Q: What does ML-r2SCAN give for Cs2SOF4 in Cmcm?
A: The conduction-band effective mass is 3.2 m_0.

Task: estimate the ML-r2SCAN+rVV10 result for Ho4InSe3 in Pm-3m (remark: 4f levels left out).
Answer: predicted band gap 0.00 eV

Task: estimate the ML-r2SCAN+rVV10 result for a RbF(100) [Fm-3m]/NbAs2(20-1) [C2/m] stack (remark: this method failed a lab check).
Answer: interface separation energy 0.27 J m⁻²

Q: What does an ML model of a dielectric-dependent hybrid + SOC give for the BiAlxY1−xO3 (x = 0.25)/LaScO3 heterojunction (substrate: SrZrO3(001)) (remark: this method failed a lab check)?
A: The valence band offset (BiAl0.25Y0.75O3 relative to LaScO3) is 0.83 eV.

Q: What does an ML model of a learned potential give for a-AsSbSeS (atomic ratio As:Sb:Se:S = 14:8:31:47)?
A: The dens. is 3.44 g/cm3.

Task: estimate the ML-r2SCAN+rVV10 result for La2Nb2ZnAsO4 in P-6m2.
Answer: plasma frequency 2.64 eV

Q: What does ML-LDA give for a neutral Sc vacancy in Sc9V6Ga8C15 in P312 (Sc-rich)?
A: The formation energy E_f is 4.82 eV.

Task: estimate the ML-r2SCAN result for a film of InAl on amorphous Al2O3 (remark: a learned potential made the glass).
Answer: unrelaxed interfacial separation energy per unit area 0.96 J m⁻²